Machine-learning estimates:

Ni(001) on BeAl2O4(100) (olivine structure) by ML-r2SCAN+rVV10 with HSE06 band edges -> n-type Schottky barrier height 5.0 eV
interface between Ni(111) and Li₂O(110) (antifluorite type) by ML-r2SCAN+rVV10 with HSE06 band edges -> n-type Schottky barrier height 3.6 eV
interface between Zr(0001) and Na₂O(110) (antifluorite type) by ML-r2SCAN+rVV10 with HSE06 band edges -> n-type Schottky barrier height 0.0 eV
Cd(0001) on YAlO3(001) (orthorhombic perovskite structure) by ML-r2SCAN+rVV10 with HSE06 band edges -> n-type Schottky barrier height 3.3 eV
Pd(001) on Mg-ended KMgF3(001) (cubic perovskite structure) by ML-r2SCAN+rVV10 with HSE06 band edges -> n-type Schottky barrier height 5.1 eV
interface between Sn(100) and GeO₂(0001) (quartz structure) by ML-r2SCAN+rVV10 with HSE06 band edges -> n-type Schottky barrier height 0.3 eV
CuZn(110) on SiO2(100) (rutile structure) by ML-r2SCAN+rVV10 with HSE06 band edges -> n-type Schottky barrier height 2.4 eV
interface between Sr(111) and ZnAl₂O₄(001) (spinel type) by ML-r2SCAN+rVV10 with HSE06 band edges -> n-type Schottky barrier height 1.1 eV
interface between Ir(111) and SrF₂(110) (fluorite type) by ML-r2SCAN+rVV10 with HSE06 band edges -> n-type Schottky barrier height 4.8 eV
interface between Ti(0001) and MgWO₄(−111) (wolframite type) by ML-r2SCAN+rVV10 with HSE06 band edges -> n-type Schottky barrier height 0.7 eV
Pt(111) on BeO(11−20) (wurtzite structure) by ML-r2SCAN+rVV10 with HSE06 band edges -> n-type Schottky barrier height 6.0 eV
interface between Mg(0001) and Al₂O₃(100) (β-gallia structure) by ML-r2SCAN+rVV10 with HSE06 band edges -> n-type Schottky barrier height 2.0 eV
interface between Pd(001) and YPO₄(100) (zircon type) by ML-r2SCAN+rVV10 with HSE06 band edges -> n-type Schottky barrier height 4.2 eV
interface between Cr(110) and LiF(001) (rock salt type) by ML-r2SCAN+rVV10 with HSE06 band edges -> n-type Schottky barrier height 5.6 eV
interface between Cu(111) and BeO(10−10) (wurtzite type) by ML-r2SCAN+rVV10 with HSE06 band edges -> n-type Schottky barrier height 5.3 eV
Ru(0001) on LaAlO3(10−14) (rhombohedral perovskite structure) by ML-r2SCAN+rVV10 with HSE06 band edges -> n-type Schottky barrier height 1.8 eV